Estimates for ideal, clean interfaces

| crystal | functional | remark | interface separation energy [J m⁻²] |
|---|---|---|---|
| Fm3̄m Al (111)/Pm3̄m LaSn₃ (110) junction | ML-predicted r2SCAN+rVV10 | - | 1.3 |
| Pm-3m Ni3Si(111) on P63mc KSnAs(10-10) | ML-predicted r2SCAN+rVV10 | this method failed a lab check: work of separation | 1.4 |
| P6₃/mcm Ti₅Si₃ (101̄0)/Immm RbO (011) junction | ML-predicted r2SCAN+rVV10 | this method failed a lab check: work of separation | 0.5 |
| P6̄2m Pd₂Si (101̄0)/Pmc2₁ AlInN₂ (110) [wurtzite (10-10)] junction | ML-predicted r2SCAN+rVV10 | this method failed a lab check: work of separation | 2.3 |
| P6₃/mmc Ti₃AlC₂ (0001)/Pnma SrCO₃ (001) junction | ML-predicted r2SCAN+rVV10 | this method failed a lab check: work of separation | 1 |
| Cmcm SrSn (010)/R3̄m Ti₈C₅ (0001) junction | ML-predicted r2SCAN+rVV10 | - | 1.7 |
| Pm3̄m TmIn₃ (100)/I4₁/amd MoB (001) junction | ML-predicted r2SCAN+rVV10 | - | 2.9 |
| Fm-3m Rb2O(100) on P213 RuGe(100) | ML-predicted r2SCAN+rVV10 | - | 0.6 |
| Pm-3n V3Ge(110) on Pm-3m YMg(111) | ML-predicted r2SCAN+rVV10 | - | 3 |
| P6₃/m Ti₃Se₄ (101̄0)/Pbcm PbO (100) junction | ML-predicted r2SCAN+rVV10 | this method failed a lab check: work of separation | 0.8 |
| Pm3̄m BaMoO₃ (110)/Fm3̄m GeTe (111) junction | ML-predicted r2SCAN+rVV10 | this method failed a lab check: work of separation | 0.7 |
| I4/mmm TiAl3(101) on Fm-3m LiBr(100) | ML-predicted r2SCAN+rVV10 | this method failed a lab check: work of separation | 0.3 |